LiMgCl₃ (space group R3c, #161); ML-r2SCAN + spin-orbit coupling; SOC-induced valence-band spin splitting: 0.39 meV